Estimates for ideal, clean interfaces

hexagonal Ru (10-10) with an orthorhombic PtGe2 (110) overlayer; surrogate r²SCAN+rVV10; work of interfacial separation: 3.4 J m⁻²
BaSO4 (100) (baryte type) with a Li (110) overlayer; surrogate r²SCAN+rVV10 (remark: this method failed a lab check: a work of adhesion's change between two substrates); work of separation (WoS): 1 J m⁻²